Estimated by a model fitted to DFT

We ran ML-predicted r²SCAN+rVV10 on hexagonal YGa2 (11-20) grown on fcc Al (111) and found that its W_sep is 1.99 J/m^2.